Output of a DFT surrogate for possibly hypothetical materials (not first-principles results):

| Crystal | Space group | Theory | Bandgap pressure coefficient α$_{P}$ [meV/GPa] |
|---|---|---|---|
| magnesium zinc mercury fluoride MgZnHgF$_{6}$ | P312, No. 149 | ML-r2SCAN | 2 |